Machine-learning estimates, not calculations

- theta-Al2O3, I on the O sublattice immediately neighbouring Sr occupying one Al site: estimated HSE06 (remark: shallow levels aren't counted) 0/-2 level, VBM-referenced 6.5 eV
- fluorite CaF2, substitutional Lu on the Ca sublattice diffusing with a Ca vacancy in charge state -1: ML-estimated HSE06 migration barrier 2.9 eV